Machine-learning estimates, not calculations

P-3m1 Ni2In3(10-10) on I4/m Ga2Te5(121) by ML-estimated r²SCAN+rVV10 (remark: this method failed a lab check: work of separation) → work of separation 1.3 J/m²
BaSnO3(110) on an InGaAs2(100) [zincblende (110)] substrate by ML-estimated r²SCAN+rVV10 → work of separation 1.4 J/m²
YGe(111) on a TiSe2(0001) substrate by ML-estimated r²SCAN+rVV10 → work of separation 1 J/m²
Mg(0001) on a Li(100) substrate by ML-estimated r²SCAN+rVV10 → work of separation 1 J/m²
IrGe(001) on a MgPd(100) substrate by ML-estimated r²SCAN+rVV10 → work of separation 2.9 J/m²
TiGe2(111) on a Cu(100) substrate by ML-estimated r²SCAN+rVV10 → work of separation 2.7 J/m²
TiSi2(010) (Cmcm) on a RbO(013) substrate by ML-estimated r²SCAN+rVV10 (remark: this method failed a lab check: work of separation) → work of separation 0.4 J/m²
NiSb(10-10) on a Co2MnGe(111) substrate by ML-estimated r²SCAN+rVV10 → work of separation 2.9 J/m²
Co(0001)–NaCl(001) interface by ML-estimated r²SCAN+rVV10 (remark: this method failed a lab check: a work of adhesion's change between two substrates) → work of separation 0.5 J/m²
VB2(10-12) on a TmAu(110) substrate by ML-estimated r²SCAN+rVV10 → work of separation 3.2 J/m²
SrS(100) on a LiAlSi(110) substrate by ML-estimated r²SCAN+rVV10 → work of separation 0.5 J/m²
Pd3S(001) on an YIr2(110) substrate by ML-estimated r²SCAN+rVV10 → work of separation 4 J/m²
monoclinic HfZrO4(001) [ferroelectric hafnia (100)] on a CaO2(001) substrate by ML-estimated r²SCAN+rVV10 → work of separation 0.9 J/m²
PrMg(110) on a SnO2(110) substrate by ML-estimated r²SCAN+rVV10 (remark: this method failed a lab check: work of separation) → work of separation 3.7 J/m²
Nb3Sn(110) on an AlInAs2(100) [zincblende (110)] substrate by ML-estimated r²SCAN+rVV10 (remark: this method failed a lab check: work of separation) → work of separation 2.6 J/m²
Pd(111) on a TmAu(111) substrate by ML-estimated r²SCAN+rVV10 → work of separation 3.8 J/m²
VN(100) on a TaRu(111) substrate by ML-estimated r²SCAN+rVV10 → work of separation 3.3 J/m²
Zr5Al3C(10-11) on a FeAl6(001) substrate by ML-estimated r²SCAN+rVV10 → work of separation 3.4 J/m²
Re(0001) on a MnAl(001) substrate by ML-estimated r²SCAN+rVV10 → work of separation 4.6 J/m²
NbC(100) on a PtCoO2(11-20) substrate by ML-estimated r²SCAN+rVV10 → work of separation 2.1 J/m²
TiGe2(111) on a Cu2SiS3(010) substrate by ML-estimated r²SCAN+rVV10 (remark: this method failed a lab check: work of separation) → work of separation 1.1 J/m²
Ru2B3(10-11) on a Ti2GaN(10-11) substrate by ML-estimated r²SCAN+rVV10 → work of separation 4.7 J/m²
TiTe2(0001) on a CdTe(110) substrate by ML-estimated r²SCAN+rVV10 (remark: this method failed a lab check: work of separation) → work of separation 0.2 J/m²
KF(100) on a BaAl2O4(0001) substrate by ML-estimated r²SCAN+rVV10 → work of separation 1.1 J/m²
monoclinic MoO2(100) on a Ba3V2O8(0001) substrate by ML-estimated r²SCAN+rVV10 (remark: this method failed a lab check: work of separation) → work of separation 0.5 J/m²
P63/mmc Hf2S(10-12) on Fm-3m HoN(100) by ML-estimated r²SCAN+rVV10 (remark: this method failed a lab check: work of separation) → work of separation 2.7 J/m²
ZnTe(110) on a cubic CuI(100) substrate by ML-estimated r²SCAN+rVV10 → work of separation 0.2 J/m²
TiIr3(111) on a Cu3Au(111) substrate by ML-estimated r²SCAN+rVV10 → work of separation 4.2 J/m²
MgO2H2(0001) on an AlN(0001)B substrate by ML-estimated r²SCAN+rVV10 → work of separation 1.6 J/m²
Fe(100) on a Mg2V2O7(001) substrate by ML-estimated r²SCAN+rVV10 (remark: this method failed a lab check: work of separation) → work of separation 1.4 J/m²
Fm-3m Pd(111) on Im-3m W(110) by ML-estimated r²SCAN+rVV10 → work of separation 5.3 J/m²
ScRh3(110) on a RbSmSe2(10-14) substrate by ML-estimated r²SCAN+rVV10 (remark: this method failed a lab check: work of separation) → work of separation 1.6 J/m²